According to ML-r2SCAN with HSE06 band edges, Ca5Au2 on Ge (111) (remark: this method failed a lab check) has a barrier height ΦBn of 0.5 eV.
At the ML-r2SCAN with HSE06 band edges level, ErH2 on O-terminated diamond (100) (remark: this method failed a lab check; 4f levels left out) shows a barrier height ΦBn of 4.0 eV.
At the ML-r2SCAN with HSE06 band edges level, Ni2Si on AlGaN2 (0001) (remark: this method failed a lab check) shows a barrier height ΦBn of 1.9 eV.
At the ML-r2SCAN with HSE06 band edges level, ScCo on ZnS(001) (remark: this method failed a lab check) shows a barrier height ΦBn of 0.8 eV.
According to ML-r2SCAN with HSE06 band edges, PtSi on O-terminated diamond (111) (remark: this method failed a lab check) has a barrier height ΦBn of 3.0 eV.
According to ML-r2SCAN with HSE06 band edges, WB2 on Si (111), with Zn segregation (remark: this method failed a lab check) has a barrier height ΦBn of 0.6 eV.
According to ML-r2SCAN with HSE06 band edges, CrB on In2AsP (001) (remark: this method failed a lab check) has a barrier height ΦBn of -0.1 eV.
At the ML-r2SCAN with HSE06 band edges level, MoN on diamond(001) (remark: this method failed a lab check) shows a barrier height ΦBn of 4.1 eV.
According to ML-r2SCAN with HSE06 band edges, TiIr on β-Ga2O3 (001) (remark: this method failed a lab check) has a barrier height ΦBn of 0.0 eV.
According to ML-r2SCAN with HSE06 band edges, VIr on Cd2SeTe(001) (remark: this method failed a lab check) has a barrier height ΦBn of 0.1 eV.
According to ML-r2SCAN with HSE06 band edges, Pt5Ga3 on 6H-SiC(000-1) (remark: this method failed a lab check) has a barrier height ΦBn of 0.9 eV.
According to ML-r2SCAN with HSE06 band edges, MgEr on Ge(110) (remark: this method failed a lab check; 4f levels left out) has a barrier height ΦBn of 0.5 eV.
At the ML-r2SCAN with HSE06 band edges level, GdB6 on ZnTe (001) (remark: this method failed a lab check; 4f levels left out) shows a barrier height ΦBn of 0.9 eV.
At the ML-r2SCAN with HSE06 band edges level, BaSi on Ge (100) (remark: this method failed a lab check) shows a barrier height ΦBn of 0.5 eV.
At the ML-r2SCAN with HSE06 band edges level, RhAs on ZnS (001) (remark: this method failed a lab check) shows a barrier height ΦBn of 1.7 eV.
According to ML-r2SCAN with HSE06 band edges, TaSi2 on N-terminated diamond (111) (remark: this method failed a lab check) has a barrier height ΦBn of 1.2 eV.
At the ML-r2SCAN with HSE06 band edges level, HfNi2Ga on GaAs(110) (remark: this method failed a lab check) shows a barrier height ΦBn of 0.5 eV.
According to ML-r2SCAN with HSE06 band edges, Ta3B4 on InGaP2 (001) (remark: this method failed a lab check) has a barrier height ΦBn of 0.8 eV.
According to ML-r2SCAN with HSE06 band edges, Pt5Ga3 on Si (110), with Se segregation (remark: this method failed a lab check) has a barrier height ΦBn of 0.4 eV.
At the ML-r2SCAN with HSE06 band edges level, Y3Ge5 on 3C-SiC(001) (remark: this method failed a lab check) shows a barrier height ΦBn of 0.3 eV.
According to ML-r2SCAN with HSE06 band edges, Re on ZnO (000-1) (remark: this method failed a lab check) has a barrier height ΦBn of 0.1 eV.
According to ML-r2SCAN with HSE06 band edges, Ti5Sn3 on Si (100) (remark: this method failed a lab check) has a barrier height ΦBn of 0.3 eV.
At the ML-r2SCAN with HSE06 band edges level, ReSi on AlGaN2(0001) (remark: this method failed a lab check) shows a barrier height ΦBn of 1.2 eV.
At the ML-r2SCAN with HSE06 band edges level, Ni2In3 on GaAs (110) (remark: this method failed a lab check) shows a barrier height ΦBn of 0.7 eV.
At the ML-r2SCAN with HSE06 band edges level, FeSn on GaP (100) (remark: this method failed a lab check) shows a barrier height ΦBn of 1.2 eV.
At the ML-r2SCAN with HSE06 band edges level, In on 4H-SiC(000-1) (remark: this method failed a lab check) shows a barrier height ΦBn of 2.6 eV.
According to ML-r2SCAN with HSE06 band edges, VP on AlGaN2(0001) (remark: this method failed a lab check) has a barrier height ΦBn of 1.9 eV.
According to ML-r2SCAN with HSE06 band edges, Lu5Si3 on AlGaN2(10-10) (remark: this method failed a lab check) has a barrier height ΦBn of 1.5 eV.
At the ML-r2SCAN with HSE06 band edges level, HfNi2Ga on AlGaN2 (000-1) (remark: this method failed a lab check) shows a barrier height ΦBn of 2.1 eV.
At the ML-r2SCAN with HSE06 band edges level, TaNi2 on Si (100) (remark: this method failed a lab check) shows a barrier height ΦBn of 0.5 eV.
According to ML-r2SCAN with HSE06 band edges, Nb6C5 on AlGaN2 (0001) (remark: this method failed a lab check) has a barrier height ΦBn of 2.0 eV.
According to ML-r2SCAN with HSE06 band edges, VNi2Ga on ZnO (10-10) (remark: this method failed a lab check) has a barrier height ΦBn of -0.2 eV.